Machine-learning estimates.

| Crystal | Space group | System | Functional | E_vac − EF [eV] |
|---|---|---|---|---|
| Au3ZrTe4 | P-43m | (211) surface | ML-r2SCAN+rVV10 | 4.95 |
| Ag6 Au5 Ca6 Ge6 Mg3 | #139 | (001)-oriented surface | ML-r2SCAN | 3.99 |
| Li2 Sc3 Si3 | #193 | (11-22)-oriented surface | ML-r2SCAN | 3.55 |
| C1 Mg1 Zr2 | #166 | (10-14)-oriented surface | ML-r2SCAN | 3.59 |